Formula & Theory & Remark & Effective work function [eV] \\
\hline
crystalline VWN2/a-Al2O3 interface & ML-r2SCAN & a learned potential made the glass; this method failed a lab check & 3.79 \\
largely disordered Ru3Ba/a-HfO2 interface & ML-r2SCAN & a learned potential made the glass; this method failed a lab check & 3.46 \\